Estimates, from a fitted model

For each compound: ML-estimated refraction index; ML-estimated incompressibility [gigapascals]; ML-estimated modulus of rigidity [GPa]
LiYb₀.₉₉Ho₀.₀₁F₄ is 1.45 80 40
As₂Ca₄H₂HgO₁₁ is 1.75 79 32
CoBrO₃ is 1.96 48.6 26
Zn₂(FeO₃)(OH) is 2.04 121 42
Sr₂CO₄ [#19] is 1.67 68 29
CaSH₂O₅ is 1.56 47.3 22
Na2MoS3O [Pnma] is 2.08 22.6 11
Ho₆Mn₃Ga₂S₁₈ is 2.61 71 32
Fe₀.₁Be₀.₉AlSiO₅H is 1.64 152 90
Ca0.03Sr0.97LaMgTaO6 is 2.04 145 80
SnBrF is 2.13 22.2 10
CaFeBrO2 is 1.99 55 25
Rb0.01Li0.99ClO7K6 is 1.52 31.4 13
Zn₃(VO₄)₂·4H₂O is 1.79 52 22
La₃Co₂As₂ClO₃ is 3.05 84 42
Cu₃H₂O₂Br₄ is 2.17 18.4 10